ML estimates for known or invented materials (not calculations).

Task: estimate the ML-r2SCAN+rVV10 result for a (110)-oriented surface of AgCd₂AlTe₄ (No. 121).
Answer: VBM depth below vacuum 5.53 eV

Q: What does ML-r²SCAN give for a (100)-oriented surface of CuIn₃Te₂S₂ (No. 64)?
A: The VBM depth below vacuum is 5.23 eV.

Task: estimate the ML-r²SCAN result for the (10-11) surface of CdZn4Se5 (P3m1).
Answer: VBM depth below vacuum 5.88 eV

Task: estimate the ML-r2SCAN+rVV10 result for a (100)-oriented surface of Li₃VTe₄ (No. 215).
Answer: VBM depth below vacuum 4.64 eV

Task: estimate the ML-r²SCAN result for a (001)-oriented surface of Y₂(CN₂)₃ (No. 12).
Answer: VBM depth below vacuum 5.93 eV

Q: What does ML-r2SCAN+rVV10 give for the (101) surface of SbTeF (Pnma)?
A: The VBM depth below vacuum is 5.32 eV.

Q: What does ML-r²SCAN give for a (111)-oriented surface of Tl₂TeCl₄ (No. 123)?
A: The VBM depth below vacuum is 5.97 eV.

Q: What does ML-r²SCAN give for a (101̄0)-oriented surface of BaBe₂(BO₃)F₃ (No. 173)?
A: The VBM depth below vacuum is 6.64 eV.

Task: estimate the ML-r2SCAN+rVV10 result for a (201)-oriented surface of CaCl₂·2H₂O (No. 12).
Answer: VBM depth below vacuum 7.50 eV

Task: estimate the ML-r²SCAN result for a (112̄0)-oriented surface of ZnFeON (No. 156).
Answer: VBM depth below vacuum 5.03 eV

Task: estimate the ML-r²SCAN result for a (101̄0)-oriented surface of Ba₃LuB₉O₁₈ (No. 176).
Answer: VBM depth below vacuum 6.04 eV

Task: estimate the ML-r2SCAN+rVV10 result for a (001)-oriented surface of TlSbBr₄ (No. 10).
Answer: VBM depth below vacuum 6.34 eV

Task: estimate the ML-r2SCAN+rVV10 result for a (001)-oriented surface of Sr₂Sn (No. 62).
Answer: VBM depth below vacuum 2.58 eV

Q: What does ML-r²SCAN give for a (110)-oriented surface of PbSi₁₅F₆₄ (No. 215)?
A: The VBM depth below vacuum is 10.27 eV.

Task: estimate the ML-r2SCAN+rVV10 result for a (010)-oriented surface of Cs₃VO₄ (No. 31).
Answer: VBM depth below vacuum 3.67 eV

Q: What does ML-r²SCAN give for a (021)-oriented surface of Li₂MgCl₄ (No. 55)?
A: The VBM depth below vacuum is 7.72 eV.

Task: estimate the ML-r²SCAN result for a (110)-oriented surface of MgCo₂O₄ (No. 13).
Answer: VBM depth below vacuum 4.92 eV

Q: What does ML-r2SCAN+rVV10 give for the (101) surface of Ag47InS24 (Amm2)?
A: The VBM depth below vacuum is 5.47 eV.

Q: What does ML-r2SCAN+U give for a (100)-oriented surface of FeZrSbO₆ (No. 102)?
A: The VBM depth below vacuum is 7.71 eV.

Task: estimate the ML-r²SCAN result for the (010) surface of Sn3WO6 (C2/c).
Answer: VBM depth below vacuum 5.50 eV

Task: estimate the ML-r2SCAN+U result for a (131)-oriented surface of CuSnO₃ (No. 12).
Answer: VBM depth below vacuum 6.52 eV

Task: estimate the ML-r²SCAN result for the (2-1-12) surface of BaGeTeO6 (P312).
Answer: VBM depth below vacuum 6.54 eV

Q: What does ML-r2SCAN+rVV10 give for a (001)-oriented surface of Zn₃Si₂PbN₆ (No. 122)?
A: The VBM depth below vacuum is 5.11 eV.

Task: estimate the ML-r²SCAN result for a (100)-oriented surface of NbIO₂N₂ (No. 109).
Answer: VBM depth below vacuum 6.51 eV

Task: estimate the ML-r2SCAN+rVV10 result for a (101̄3)-oriented surface of Bi₄SnTe₇ (No. 164).
Answer: VBM depth below vacuum 5.03 eV

Task: estimate the ML-r2SCAN+U result for the (22-1) surface of GaGdO3 (C2/c).
Answer: VBM depth below vacuum 6.41 eV

Task: estimate the ML-r²SCAN result for the (0001) surface of Sn3As2S3 (R-3).
Answer: VBM depth below vacuum 5.77 eV

Q: What does ML-r2SCAN+U give for the (21-2) surface of Sc3NiO6 (P-1)?
A: The VBM depth below vacuum is 6.28 eV.

Q: What does ML-r²SCAN give for a (0001)-oriented surface of InSiO₃ (No. 162)?
A: The VBM depth below vacuum is 5.19 eV.

Task: estimate the ML-r²SCAN result for a (001)-oriented surface of YInSe₃ (No. 11).
Answer: VBM depth below vacuum 6.48 eV

Q: What does ML-r²SCAN give for a (100)-oriented surface of Cu₂Cd₂O₅ (No. 13)?
A: The VBM depth below vacuum is 5.81 eV.

Q: What does ML-r²SCAN give for a (0001)-oriented surface of SrSb₂O₆ (No. 193)?
A: The VBM depth below vacuum is 4.91 eV.